ML estimates:

We ran ML-r2SCAN+rVV10 with HSE06 band edges on P-3m1 PtSe2(0001) on P-3m1 BaMg2Sb2(0001) (remark: this method failed a lab check) and found that its electron Schottky barrier is 1.12 eV.

When a hexagonal Hf(10-10)/trigonal SrMg2As2(10-11) stack is calculated with ML-r2SCAN+rVV10 with HSE06 band edges (remark: this method failed a lab check), the electron Schottky barrier is 0.32 eV.

We ran ML-r2SCAN+rVV10 with HSE06 band edges on a CrB-type NiB(110)/orthorhombic CaBr2(010) stack (remark: this method failed a lab check) and found that its electron Schottky barrier is 2.95 eV.

When a face-centered cubic Rh(100)/orthorhombic Cs2S3(110) stack is calculated with ML-r2SCAN+rVV10 with HSE06 band edges (remark: this method failed a lab check), the electron Schottky barrier is 1.89 eV.

When a hexagonal Re(0001)/orthorhombic inverse perovskite Sr3SiO(010) stack is calculated with ML-r2SCAN+rVV10 with HSE06 band edges (remark: this method failed a lab check), the electron Schottky barrier is 0.85 eV.

We ran ML-r2SCAN+rVV10 with HSE06 band edges on a face-centered cubic Au(100)/tetragonal Ba2PbO4(112) stack (remark: this method failed a lab check) and found that its electron Schottky barrier is 0.40 eV.

We ran ML-r2SCAN+rVV10 with HSE06 band edges on a hexagonal Ta2GaC(0001)/trigonal BaMg2As2(0001) stack (remark: this method failed a lab check) and found that its electron Schottky barrier is 0.09 eV.

When a body-centered cubic Na(111)/hexagonal MoTe2(0001) stack is calculated with ML-r2SCAN+rVV10 with HSE06 band edges (remark: this method failed a lab check), the electron Schottky barrier is 0.27 eV.

We ran ML-r2SCAN+rVV10 with HSE06 band edges on a hexagonal Nb5N6(10-12)/orthorhombic Bi2S3(100) stack (remark: this method failed a lab check) and found that its electron Schottky barrier is -0.24 eV.

When a cubic LaS(100)/tetragonal InPS4(100) stack is calculated with ML-r2SCAN+rVV10 with HSE06 band edges (remark: this method failed a lab check), the electron Schottky barrier is 1.17 eV.

When an α-Th(100)/cubic GaP(100) stack is calculated with ML-r2SCAN+rVV10 with HSE06 band edges (remark: this method failed a lab check), the electron Schottky barrier is 1.27 eV.

When an orthorhombic Pd3Te2(010)/antifluorite K2Te(111) stack is calculated with ML-r2SCAN+rVV10 with HSE06 band edges (remark: this method failed a lab check), the electron Schottky barrier is 1.10 eV.

We ran ML-r2SCAN+rVV10 with HSE06 band edges on a TiSi2(001) [Cmcm]/cubic TbNiSb(110) stack (remark: this method failed a lab check; 4f levels left out) and found that its electron Schottky barrier is 0.07 eV.

We ran ML-r2SCAN+rVV10 with HSE06 band edges on a cubic TiN(100)/tetragonal BAsO4(100) stack (remark: this method failed a lab check) and found that its electron Schottky barrier is 1.69 eV.

We ran ML-r2SCAN+rVV10 with HSE06 band edges on P63/mmc Co(0001) on P63/mmc LaSeF(10-12) (remark: this method failed a lab check) and found that its electron Schottky barrier is 0.30 eV.

When an α-Al(111)/high-temperature BaSiO3(001) stack is calculated with ML-r2SCAN+rVV10 with HSE06 band edges (remark: this method failed a lab check), the electron Schottky barrier is 1.34 eV.

We ran ML-r2SCAN+rVV10 with HSE06 band edges on an AlB2-type YbSi2(11-21)/hexagonal CdSe(10-10) stack (remark: this method failed a lab check) and found that its electron Schottky barrier is -0.03 eV.

We ran ML-r2SCAN+rVV10 with HSE06 band edges on Pm-3m ScAl3(110) on P42/mnm GeO2(100) (remark: this method failed a lab check) and found that its electron Schottky barrier is -0.12 eV.

We ran ML-r2SCAN+rVV10 with HSE06 band edges on Fm-3m TiN(100) on C2/m MgV2O6(001) (remark: this method failed a lab check) and found that its electron Schottky barrier is 0.46 eV.

We ran ML-r2SCAN+rVV10 with HSE06 band edges on Fm-3m Al(111) on Pmc21 ScAlN2(100) [wurtzite (11-20)] (remark: this method failed a lab check) and found that its electron Schottky barrier is 1.55 eV.

When P-3m1 Ni2In3(10-10) on P-3m1 ZrS2(0001) is calculated with ML-r2SCAN+rVV10 with HSE06 band edges (remark: this method failed a lab check), the electron Schottky barrier is 0.25 eV.

When an orthorhombic PdSi(101)/α-Bi2Ti4O11(100) stack is calculated with ML-r2SCAN+rVV10 with HSE06 band edges (remark: this method failed a lab check), the electron Schottky barrier is 0.62 eV.

When an orthorhombic Ag3Sn(001)/cubic VFeSb(110) stack is calculated with ML-r2SCAN+rVV10 with HSE06 band edges (remark: this method failed a lab check), the electron Schottky barrier is 0.69 eV.

When Pm-3n W(100) on Fm-3m Li3Sb(100) is calculated with ML-r2SCAN+rVV10 with HSE06 band edges (remark: this method failed a lab check), the electron Schottky barrier is 0.55 eV.